Estimates, from a fitted model

For each compound: ML-estimated volume per atom [Å³]; ML-estimated bulk modulus B [gigapascals]; ML-estimated formation enthalpy [eV/atom]; ML-estimated Debye temperature θ_D [K]
CoMoF6 is 13.3 18.1 -2.54 309
TaNCl8Ge0.75O0.25 is 27 10.0 -0.99 149
Ba0.9Ca0.1Rh2O4 is 13.1 132 -1.65 326
YHo9B21Rh3 is 12.1 165 -0.73 548
SrI3O10 is 15.4 38.3 -0.85 248
GdSb2ClO4 is 16.1 73 -2.24 318
SrCu4Se2 is 18.3 64 -0.64 241
Y2Ge4CuO12 is 13.2 93 -2.40 424
Ti2Ge3P6O25 is 13.0 41.7 -2.47 499
SrCoP2O5 is 13.7 53 -2.43 376
HLaO9RbScV2 (space group P-1) is 14.4 60 -2.85 364
V0.2Hg2Te1.8O7 is 14.4 69 -0.97 237
BaLaAgTe3 is 34 35.5 -1.48 169
Rb2TlCoC6N6 is 19.7 23.5 -0.02 204
Al(SeO3)F is 12.1 53 -2.27 446
TaFeH6W is 7.4 137 -0.01 396
Hg6TeP4Cl6 is 25 29.1 -0.54 150
Li2Au4S3 is 19.3 46.2 -0.48 154
Rb2Cu(CO3)2 is 15.4 30.8 -1.67 260
CsNbSiO5 is 15.6 75 -2.88 402
K2Cu2As2Se5 is 26 21.8 -0.54 180
Ce10In4Ga5 is 28 54 -0.61 204
H8WC3N1.8Br0.2Cl4O2 is 13.6 11.5 -0.57 207
Ca3Fe4V6O24 is 13.2 78 -2.42 447
La3Ga5 is 25 66 -0.71 296
Sr2Rh17 is 15.6 190 -0.05 377
ZrSn0.8Hg2.2Se2Cl6 (space group P2_1/c, monoclinic) is 28 19.1 -1.15 142
Rb2SeI6 is 41 13.6 -0.72 109
Mn2As2H4O9 is 10.9 57 -1.52 392
Cd6Se5S is 27 55 -0.74 187
LaZr2Sn2Rh5 (space group P4/mbm, tetragonal) is 18.2 150 -0.88 290
Sr3Ge0.02Si0.98O is 26 54 -1.49 314